Estimates, from a fitted model

For each compound: ML-estimated band gap [electron volts]; ML-estimated formation enthalpy [eV/at.]; ML-estimated room-temperature thermal conductivity [W/(m K)]; ML-estimated highest phonon frequency [cm⁻¹]; ML-estimated isotropic shear modulus [GPa]
Ge0.85Si0.15O2 5.3 -2.13 6.4 1042 35.2
hexagonal magnesium mercury telluride (Mg6HgTe2) (P-62m, no. 189) 1.0 -0.46 13 256 20.1
Cu2WI4O14 2.6 -0.75 1.4 939 23.4
monoclinic SeH3CCl3 (P21/c, no. 14) 3.9 -0.29 1.4 2705 4.73
YNaP2S6 2.8 -1.10 1.1 590 16.7
Ag3SBr0.56I0.44 1.0 -0.23 0.25 290 11.2
CsSb3Zn4 0.42 -0.25 1.4 182 13.2
AuAsSe4 1.2 -0.07 1.5 288 11.3
Nd2BaGe3O10 4.7 -2.79 1.5 856 41.9
In8S5.82Te9.18 1.2 -0.43 0.9 279 14.5
sodium calcium antimonide (NaCaSb) 1.4 -0.91 2.2 214 22.6
Gd2MnRuO6 0.8 -2.68 2.6 643 60
K6Ta3Xe2F25 5.1 -2.96 0.78 680 9.6
lanthanum manganese gallium oxide (LaMn0.69Ga0.31O3) 1.4 -3.01 2.8 662 66
MnRb2Si2S6 3.1 -1.21 1.1 604 12.5
ZnCs2Ge2Se6 2.2 -0.85 0.62 318 10.2
Mn2Nb4O11 2.2 -2.74 2.7 814 64
Cs0.5K0.5SmCdSe3 2.4 -1.54 0.8 214 15.4
Ge4TeO3 1.3 -0.97 1.9 574 18.8
copper zirconium telluride (Cu1.55Zr0.45Te1.9) 1.1 -0.49 2.5 225 21.5
EuCsGeS4 1.8 -1.40 1.2 428 12.3
H8I2N8NiTi4 1.7 -0.74 3.7 2495 22.9
CuPt(CN)4 3.4 0.29 3.6 2380 9.3
YIO 4.6 -3.02 3.5 524 23.6